Machine-learning estimates, not calculations

MgTe2(110)/Lu2Sn2O7(110) by ML-predicted r2SCAN+rVV10 → separation work 0.97 J/m^2
Cr(100)/Y3Ge4(001) by ML-predicted r2SCAN+rVV10 → separation work 2.44 J/m^2
Ac(100)/Cu(100) by ML-predicted r2SCAN+rVV10 → separation work 2.35 J/m^2
I4/mmm TiAl3(001) on Fm-3m PtIn2(110) by ML-predicted r2SCAN+rVV10 → separation work 2.55 J/m^2
NiSi2(110)/CoSn2(100) by ML-predicted r2SCAN+rVV10 → separation work 1.29 J/m^2
RbErO2(10-14)/RbSmS2(10-14) by ML-predicted r2SCAN+rVV10 → separation work 0.65 J/m^2
Pm-3m MgAg(110) on I4/mcm KInTe2(100) by ML-predicted r2SCAN+rVV10 (remark: this method failed a lab check: work of separation) → separation work 0.67 J/m^2
tetragonal PbTiO3(100)/LaCrO3(100) by ML-predicted r2SCAN+rVV10 → separation work 1.91 J/m^2
Pb(111)/Rh(111) by ML-predicted r2SCAN+rVV10 → separation work 2.83 J/m^2
Ag2SiS3(10-1)/Ca2SnO4(010) by ML-predicted r2SCAN+rVV10 → separation work 0.85 J/m^2
HfH2(101)/RhSi(111) by ML-predicted r2SCAN+rVV10 → separation work 3.18 J/m^2
Ti2N(110)/RbDyO2(0001) by ML-predicted r2SCAN+rVV10 (remark: this method failed a lab check: work of separation) → separation work 0.44 J/m^2
V3Sn(111)/CaSO4(100) by ML-predicted r2SCAN+rVV10 (remark: this method failed a lab check: work of separation) → separation work 1.01 J/m^2
Ti2N(111)/ZnGa2Se4(100) by ML-predicted r2SCAN+rVV10 (remark: this method failed a lab check: work of separation) → separation work 2.01 J/m^2
Ti6O(10-10)/SrSn(010) by ML-predicted r2SCAN+rVV10 → separation work 1.92 J/m^2
tetragonal YSi2(103)/Ti5Al2C3(0001) by ML-predicted r2SCAN+rVV10 → separation work 3.6 J/m^2
HfSi(210)/TiB2(0001) by ML-predicted r2SCAN+rVV10 → separation work 4.26 J/m^2
Mo3Te4(01-12)/SiO2(100) [P4_12_12] by ML-predicted r2SCAN+rVV10 (remark: this method failed a lab check: work of separation) → separation work 1.31 J/m^2
TiSi(001)/CuGaS2(101) by ML-predicted r2SCAN+rVV10 (remark: this method failed a lab check: work of separation) → separation work 1.28 J/m^2
Fm-3m TaN(100) on P4/nmm PaAs2(001) by ML-predicted r2SCAN+rVV10 → separation work 1.63 J/m^2
TiSe2(0001)/CuAl2(110) by ML-predicted r2SCAN+rVV10 → separation work 0.86 J/m^2
Ta2Ni(211)/Ti3SiC2(0001) by ML-predicted r2SCAN+rVV10 → separation work 5.16 J/m^2
ZnF2(110)/InBr(010) by ML-predicted r2SCAN+rVV10 → separation work 0.39 J/m^2
R-3m RbSmSe2(10-14) on F-43m TmNiSb(110) by ML-predicted r2SCAN+rVV10 → separation work 1.04 J/m^2